Surrogate-model predictions

At the ML-predicted HSE06 level, a single Mn atom replacing Hf and N on the O sublattice side by side in polar orthorhombic HfO2 shows a binding energy, neutral complex from neutral partners of 0.89 eV.